Estimates for ideal, clean interfaces

We ran ML-estimated r2SCAN+rVV10 on NaInS$_2$ (10$\bar{1}$1) on trigonal Pr$_2$O$_3$ (0001) and found that its W$_{sep}$ is 0.7 J/m2.

We ran ML-estimated r2SCAN+rVV10 on CoGe (110) on WTe$_2$ (001) and found that its W$_{sep}$ is 1.16 J/m2.